Q: What does ML-DFT-r2SCAN give for Sr3Bi2S6 [R3, no. 146]?
A: The maximum piezoelectric strain constant in shear is 35 pC/N.

Task: estimate the ML-r2SCAN and HSE06 result for ZnB2S4 [I-4, no. 82].
Answer: maximum piezoelectric strain constant in shear 2.3 pC/N